Surrogate-model predictions

ML-HSE06 predicts that a vacancy of O next to interstitial Mn in monoclinic HfO2 (P21/c) has a pair binding energy ((v_O-Mn_i)^{2+} formed from v_O^{2+} + Mn_i^{0}, positive = bound) of 1.07 eV. ML-HSE06 predicts that a nearest-neighbor O_Te–Se_Te pair in zinc-blende cadmium telluride has a pair binding energy (n-type limit, EF = Ec, positive = bound) of 0.06 eV. ML-r2SCAN predicts that gallium-vacancy-assisted migration of gallium-site tantalum in wurtzite gallium nitride (q=-2) has a migration barrier of 2.43 eV. surrogate HSE06 gives a nearest-neighbor C_O–Y_Zn pair in B4 zinc oxide a pair binding energy ((C_O-Y_Zn)^{5+} formed from C_O^{4+} + Y_Zn^{+}, positive = bound) of -1.38 eV.